Estimated by a model fitted to DFT

{"formula": "TiN (001) bonded to AlN (11−20)", "xc": "ML-predicted r2SCAN+rVV10", "remark": "this method failed its lab check", "ideal work of separation [J m⁻²]": 1.43}
{"formula": "CuAl2 (101) [I4/mcm] covered by MoO2 (100) [P42/mnm]", "xc": "ML-predicted r2SCAN+rVV10", "ideal work of separation [J m⁻²]": 2}
{"formula": "KF (100) [Fm-3m] covered by LaAlO3 (01-12) [R-3c]", "xc": "ML-predicted r2SCAN+rVV10", "ideal work of separation [J m⁻²]": 0.64}
{"formula": "AgMg (110) bonded to HfSiO4 (101)", "xc": "ML-predicted r2SCAN+rVV10", "remark": "this method failed a lab check: a work of adhesion's change between two substrates", "ideal work of separation [J m⁻²]": 1.42}
{"formula": "WC (11-20) [P-6m2] covered by PaAs (100) [Fm-3m]", "xc": "ML-predicted r2SCAN+rVV10", "ideal work of separation [J m⁻²]": 3.28}
{"formula": "Mg (0001) bonded to VSi2 (0001)", "xc": "ML-predicted r2SCAN+rVV10", "remark": "this method has passed no lab check, and failed one on pairs that react", "ideal work of separation [J m⁻²]": 1.95}
{"formula": "Cmcm YGe3(001) on Cmcm ZrTe5(010)", "xc": "ML-predicted r2SCAN+rVV10", "ideal work of separation [J m⁻²]": 0.58}
{"formula": "Fm-3m SrS(100) on Fm-3m NiO(100)", "xc": "ML-predicted r2SCAN+rVV10", "ideal work of separation [J m⁻²]": 0.74}
{"formula": "La2O2S (01-11) [P-3m1] covered by W (110) [Im-3m]", "xc": "ML-predicted r2SCAN+rVV10", "remark": "this method failed a lab check: work of separation", "ideal work of separation [J m⁻²]": 1.45}
{"formula": "P4/mmm NbRu(111) on R-3m HgIn(01-12)", "xc": "ML-predicted r2SCAN+rVV10", "ideal work of separation [J m⁻²]": 2.91}
{"formula": "Fm-3m ScSb(100) on R-3m NaScO2(10-11)", "xc": "ML-predicted r2SCAN+rVV10", "remark": "this method failed a lab check: work of separation", "ideal work of separation [J m⁻²]": 0.84}
{"formula": "InGaO3 (11-20) [P63/mmc] covered by RuAl (110) [Pm-3m]", "xc": "ML-predicted r2SCAN+rVV10", "remark": "this method failed a lab check: work of separation", "ideal work of separation [J m⁻²]": 1.98}